Rough figures, taken from calculations and perturbed at random.

The table lists the approximate DFT-r2SCAN E_bind (Ga_Sn^{-} + Va_O^{2+} → (Ga_Sn-Va_O)^{+}, isolated defects minus complex) for the Ga_Sn–Va_O center in rutile SnO2 as about 1.6 eV.
Approximate DFT-r2SCAN | Pb substituting for Ge or Si at the Ge/Si(001) heterointerface (0.84 x 10^14 cm^-2) | change in the band-edge discontinuities (Ge side minus Si side) | about 0.0 eV
Modelling the S_O–Zn_Ga center in beta-Ga2O3 with approximate DFT-HSE06, one finds that the E_bind (neutral defects, isolated defects minus complex) is about 1.51 eV.
System: the La_Sr–Va_O center in tetragonal SrTiO3 (I4/mcm, tetragonal) (remark: sensitive to the host's soft mode; the perfect host can distort, which the reference lacks); functional: approximate DFT-r2SCAN; lowest energy found at a separation of 4.84 Å relative to the nearest-neighbor pair (charge state +3): about 0.10 eV.
If you need the E_bind (EF at the CBM, isolated defects minus complex) for the F_O–F_O center in rhombohedral perovskite LaAlO3, approximate DFT-HSE06 gives 0.0 eV.
Property: lowest energy found at a separation of 3.73 Å relative to the nearest-neighbor pair (charge state 0); system: the Al_Ga–P_N center in wurtzite GaN; approximate DFT-r2SCAN value: -0.30 eV.
In the approximate DFT-r2SCAN description of Ba on Hf's site next to N on O's site in monoclinic HfO2 (P21/c), the lowest energy found at a separation of 4.36 Å relative to the nearest-neighbor pair (charge state -3) is -0.62 eV.
With the approximate DFT-r2SCAN functional, the migration energy barrier along the [1 0 0] direction for Sn_i diffusion in HfO2 (Pca21, orthorhombic, polar orthorhombic, q=0) works out to 1.38 eV.
Question: For the Ge_Y–Va_O center in cubic Y2O3, what is the (3+/+) thermodynamic transition level above the valence band edge in approximate PBE0? Answer: 2.9 eV.
